Output of a DFT surrogate for known or invented materials (not simulated directly)

[ML-r2SCAN+U] TiMn2MoO8 (P-1): electron effective mass = 2.08 m_e